Predictions of a model fitted to DFT for possibly hypothetical materials (not calculations)

ML-r2SCAN shifted to the HSE06 gap run on orthorhombic CaLaCuTe2S (space group Cmcm, no. 63) finished: estimated absorption onset relative to the band gap = 0.631 eV
ML-r2SCAN shifted to the HSE06 gap run on monoclinic NaMnO4 (space group P21/c, no. 14) finished: estimated absorption onset relative to the band gap = 0.058 eV
ML-r2SCAN shifted to the HSE06 gap run on orthorhombic Rb2ZrAs2 (space group Ibam, no. 72) finished: estimated absorption onset relative to the band gap = 0.141 eV
ML-r2SCAN+rVV10 shifted to the HSE06 gap run on monoclinic AgBSe2 (space group C2/c, no. 15) finished: estimated absorption onset relative to the band gap = 0.564 eV
ML-r2SCAN shifted to the HSE06 gap run on hexagonal Na3YbSi2O7 (space group P63/m, no. 176) finished: estimated absorption onset relative to the band gap = 0.049 eV
ML-r2SCAN shifted to the HSE06 gap run on orthorhombic NaCa2GaF8 (space group Cmmm, no. 65) finished: estimated absorption onset relative to the band gap = 0.227 eV
ML-r2SCAN+rVV10 shifted to the HSE06 gap run on orthorhombic RbTlSnBr4 (space group Cmmm, no. 65) finished: estimated absorption onset relative to the band gap = 0.102 eV
ML-r2SCAN+rVV10 shifted to the HSE06 gap run on C6H5BrN2O2 (space group Pna21) finished: estimated absorption onset relative to the band gap = 0.055 eV
ML-r2SCAN+rVV10 shifted to the HSE06 gap run on Cs3Ag2ScCl8 (space group P-3m1) finished: estimated absorption onset relative to the band gap = 0.065 eV
ML-r2SCAN shifted to the HSE06 gap run on Rb2SeOF4 (space group Cmcm) finished: estimated absorption onset relative to the band gap = 0.050 eV
ML-r2SCAN+rVV10 shifted to the HSE06 gap run on monoclinic SrLu2HfS6 (space group C2/m, no. 12) finished: estimated absorption onset relative to the band gap = 0.755 eV
ML-r2SCAN+rVV10 shifted to the HSE06 gap run on Ca2AlNbO6 (space group P21/c) finished: estimated absorption onset relative to the band gap = 0.155 eV
ML-r2SCAN shifted to the HSE06 gap run on orthorhombic Bi2CuSbS5 (space group Cmc21, no. 36) finished: estimated absorption onset relative to the band gap = 0.205 eV
ML-r2SCAN shifted to the HSE06 gap run on trigonal AgHgAs2F12 (space group P-31c, no. 163) finished: estimated absorption onset relative to the band gap = 0.136 eV
ML-r2SCAN shifted to the HSE06 gap run on trigonal CaTiS2 (space group P3m1, no. 156) finished: estimated absorption onset relative to the band gap = 0.193 eV
ML-r2SCAN shifted to the HSE06 gap run on triclinic K2Pr2Hf2In2Ge6O23 (space group P-1, no. 2) (remark: 4f levels left out) finished: estimated absorption onset relative to the band gap = 0.267 eV